Neural-network predictions for known or invented materials

* Fd-3m CoAl2O4(100) on P63/mmc WSe2(0001): ML-r2SCAN+rVV10 with HSE06 band edges valence band lineup (CoAl2O4 measured from WSe2) -2.42 eV
* PbSe(111)/Si(111) heterointerface: ML-r2SCAN+rVV10 with HSE06 band edges valence band lineup (PbSe measured from Si) 0.23 eV
* AgCu2PS4(110)/Bi2MoO6(120) heterointerface: ML-r2SCAN+rVV10 with HSE06 band edges valence band lineup (AgCu2PS4 measured from Bi2MoO6) 1.88 eV
* CuBSe2(101)/NaI(110) heterointerface: ML-r2SCAN+rVV10 with HSE06 band edges valence band lineup (CuBSe2 measured from NaI) 1.83 eV
* MgTe(10-10)/CaWO4(112) heterointerface: ML-r2SCAN+rVV10 with HSE06 band edges valence band lineup (MgTe measured from CaWO4) 3.27 eV
* CuAlS2(101)/AgSbF6(100) heterointerface: ML-r2SCAN+rVV10 with HSE06 band edges valence band lineup (CuAlS2 measured from AgSbF6) 2.27 eV
* KPrS2(10-14)/SrClF(001) (P4/nmm) heterointerface: ML-r2SCAN+rVV10 with HSE06 band edges (remark: 4f levels left out) valence band lineup (KPrS2 measured from SrClF) 2.70 eV
* YNbO4(22-1)/Zr3GeO8(103) heterointerface: ML-r2SCAN+rVV10 with HSE06 band edges valence band lineup (YNbO4 measured from Zr3GeO8) -0.08 eV
* I41/amd ScVO4(100) on R3m InSe(0001): ML-r2SCAN+rVV10 with HSE06 band edges valence band lineup (ScVO4 measured from InSe) -3.12 eV
* InGaSb2(001) [zincblende (100)]/NaBr(100) heterointerface: ML-r2SCAN+rVV10 with HSE06 band edges valence band lineup (InGaSb2 measured from NaBr) 3.26 eV
* InS(100)/AgAlSe2(110) heterointerface, coincidence cell 2: ML-r2SCAN+rVV10 with HSE06 band edges valence band lineup (InS measured from AgAlSe2) -0.84 eV
* Pnma SrTa2O6(001) on I4/m Ba2CaWO6(112): ML-r2SCAN+rVV10 with HSE06 band edges valence band lineup (SrTa2O6 measured from Ba2CaWO6) -0.22 eV
* InGaN2(110) [wurtzite (10-10)]/InP(110) heterointerface: ML-r2SCAN+rVV10 with HSE06 band edges valence band lineup (InGaN2 measured from InP) -0.77 eV
* Ta2O5(100)/V2O5(001) heterointerface, coincidence cell 2: ML-r2SCAN+rVV10 with HSE06 band edges valence band lineup (Ta2O5 measured from V2O5) 1.51 eV
* GeAsSe(001)/AlInP2(100) [zincblende (110)] heterointerface: ML-r2SCAN+rVV10 with HSE06 band edges valence band lineup (GeAsSe measured from AlInP2) -0.43 eV
* Na3Sb(10-10)/hexagonal MoTe2(0001) heterointerface: ML-r2SCAN+rVV10 with HSE06 band edges valence band lineup (Na3Sb measured from MoTe2) 0.85 eV